Approximate values from a learned model for real and hypothetical materials (not first-principles results).

CrSn7O16 (space group R-3) / ML-HSE06 / electronic part of the relative permittivity (ε$_{el}$) 4.51
amorphous Zn46W46Mo8 oxide / ML-r2SCAN (remark: a learned potential made the glass) / static dielectric constant 11.2
interface between MoRh$_{3}$ and aluminum antimonide (110) / ML-r2SCAN / γ$_{int}$ 0.06 J m-2
IrPt/a-ZrO$_{2}$ / ML-r2SCAN (remark: a learned potential made the glass) / work of separation W$_{sep}$ without relaxation 1.64 J m-2
VCaTe$_{2}$ (space group Cmce, No. 64) / ML-r2SCAN / ε(0) 13.8
thorium oxyselenide (001)/gallium arsenide (111)B heterojunction / ML-r2SCAN+rVV10 with HSE06 band edges / VBM of ThOSe relative to GaAs -1.44 eV
BaSr$_{3}$V$_{2}$Ge$_{12}$Ru$_{6}$ (space group P2$_{1}$/m, No. 11) / ML-r2SCAN / plasma frequency ω$_{p}$ 1.84 eV
BiCuS2 (space group R-3m), (10-17) surface, from the bulk band edges / ML-HSE06 / ionisation energy 5.40 eV